Formula  Symmetry  Theory  E_f [eV per atom]
calcium tellurite  R-3  ML-DFT (r2SCAN)  -2.07
Cu3CaP4O14  P21/c  ML-DFT (r2SCAN)  -2.12
Pt2In2BeO8  I41/acd  ML-DFT (r2SCAN)  -1.41
potassium octafluorotantalate  P63mc  ML-r2SCAN+rVV10  -3.43
Sc6Rh2Sn  Immm  ML-DFT (r2SCAN)  -0.68
HfTi5Pt5Au  C2/m  ML-DFT (r2SCAN)  -0.90
ordered Hf4Al2.5In2.5Pd2  P3  ML-DFT (r2SCAN)  -0.51
NbBi2S5  P42/mmc  ML-r2SCAN+rVV10  -0.56
Na5MgCo2LaIrO10  C2  ML-DFT (r2SCAN)  -1.89
Sc6AsP2Se3  C2/m  ML-DFT (r2SCAN)  -1.83
Y2Mn2Zn6Cd4LuCs3S18  P-3m1  ML-DFT (r2SCAN)  -1.32
LiPd2SbSe4  I-42m  ML-r2SCAN+rVV10  -0.41